Estimates, from a fitted model

# ML-estimated band gap [electronvolts]; ML-estimated relative permittivity; ML-estimated thermal conductivity [W/(m K)]; ML-estimated volume per atom [Å³]; ML-estimated Debye temperature [kelvin]
Ca6O25P5Sc3Si, 6.09 11 2.5 11.9 590
BaCu2Ge0.19Sn0.81Se4, 1.60 12 0.73 26 220
Cs2Se5Si2, 2.84 7.0 0.74 34 130
Te0.87Mo0.13S1.44O0.56, 1.64 16 1.3 25 180
AsKRb2, 0.74 13 0.73 38 160
Cl4I2Sr3, 6.16 8 0.9 31 200
Cs1.25Bi6.96Sb0.29Pb3.5Se15, 0.42 120 0.55 30 160
Te3Sb0.83Bi1.17 (R-3m), 0.15 160 1.2 33 160
K10Zn4Ge4Te17, 1.21 10 0.76 34 160
OsAs0.95O0.05S, 1.35 21 12 16.1 420
RuS0.15Se1.77, 0.90 20 7.6 17.2 400
Cs3O32S4Ta9, 3.81 33 2.3 15.3 330
CsErCdS3, 3.22 11 1.1 28 200
Fe0.1Ni0.9O3Sr, 1.15 18 3.0 11.8 380
Sr0.2Ba0.8H2, 3.46 11 2.3 17.6 260
AsCu7InO5, 1.67 12 1.4 13.0 260
EuSe0.6S0.4, 1.85 12 2.4 28 240
Co0.4Hg0.6Se, 0.67 20 0.8 23 160
Zn4B5.8La0.2SO12, 6.17 7.5 9 10.0 670
Tl4Pb0.8Sn0.2Se3 (P4/ncc), 0.40 67 0.43 29 130
LaCu0.38Ga0.02Te2, 0.56 21 0.9 30 210
KAsSH2O3 (Cm), 4.32 6.9 1.1 15.1 260
BBi3O9S, 3.31 29 1.3 13.6 280
Ag3InSe3, 0.97 14 0.30 24 150